Rough figures, taken from calculations and perturbed at random.

Turning to a defect pair of a tungsten-for-hafnium substitution and an aluminum-for-zirconium substitution in HfZrO4 (Pc, long-range-ordered alloy), the approximate PBE0 binding energy (positive if they attract) (Al_Zr(-1) + W_Hf(-2) → Al_Zr–W_Hf(-3)) amounts to 0.21 eV.
The table lists the approximate HSE06 hybrid DFT transition level above valence band (+2/+1) for O vacancy in cubic Sc2O3 (Ia-3) as 3.71 eV.
For a system consisting of a trigonal Co2AlSi2(11-20)/SiO2(001) [P41212] stack (remark: this method failed a lab check: work of separation), the approximate r2SCAN+rVV10 work of separation is about 2.4 J/m².
In the approximate r2SCAN with HSE06 band edges description of HfPt3 in contact with β-Ga2O3(100) (remark: this method failed its lab check), the electron barrier is 1.0 eV.
Note on substitutional B on Ge or Si sites at the Ge/Si0.25Ge0.75(001) interface (incorporated dose: 1.59x10^14 at/cm2) (remark: the alloy is an ordered stand-in): segregation energy (from the interior of Ge) with approximate r2SCAN meta-GGA is about 0.0 eV.
Turning to Al migration by the vacancy mechanism in ZnSe (F-43m, zinc-blende, on Zn's site, paired with a vacancy of Zn, charge -1), the approximate r2SCAN meta-GGA migration barrier (in all three dimensions) amounts to 1.6 eV.
Approximate HSE06 hybrid DFT binding energy (positive if they attract) (between neutral defects) for a defect pair of a silicon-for-gallium substitution and a carbon-for-gallium substitution in hexagonal GaN: 1.04 eV.
The value we adopt for the approximate HSE06 hybrid DFT migration barrier (in all three dimensions) of vacancy-assisted diffusion of substitutional germanium on indium sites in zincblende InP (2- charge state) is 3.69 eV.
For Nb3Rh in contact with CdZnTe2(001) (remark: this method failed its lab check), we find the approximate r2SCAN with HSE06 band edges electron barrier to be about 0.89 eV.
For reference, the approximate PBE0 binding energy (positive if they attract) (Al_Hf(+1) + F_O(+1) → Al_Hf–F_O(+2)) for a defect pair of a fluorine-for-oxygen substitution and an aluminum-for-hafnium substitution in HfO2 (Pca21) (remark: the host may rearrange around Al_Hf–F_O(+2); the host may rearrange around Al_Hf(+1)) is about 0.31 eV.
Method: approximate HSE06 hybrid DFT; property: transition level above valence band (+1/0); structure: a defect pair of a magnesium-for-silicon substitution and a carbon-for-nitrogen substitution in β-Si3N4 (P63/m) (remark: C_N–Mg_Si can rearrange into a lower defect); value: about 0.28 eV.
The value we adopt for the approximate HSE06 hybrid DFT transition level below conduction band (0/-2) of a defect pair of a silicon-for-lanthanum substitution and a hafnium-for-lanthanum substitution in A-type La2O3 (remark: the host may rearrange around Hf_La–Si_La(0); Hf_La–Si_La(-2) has rearranged away from the named sites; the host may rearrange around Hf_La–Si_La(-2)) is about 0.40 eV.
The approximate r2SCAN+rVV10 with HSE06 band edges result for the electron barrier from the lower sheet into the upper of monolayer PbI2 stacked on monolayer MoTe2 is -0.8 eV.
If approximate r2SCAN meta-GGA is used for Ca on Al's site next to Sc on Al's site in wurtzite AlN (P63mc), the resulting binding energy (positive if they attract) (Ca_Al(0) + Sc_Al(0) → Ca_Al–Sc_Al(0)) is about 0.0 eV.
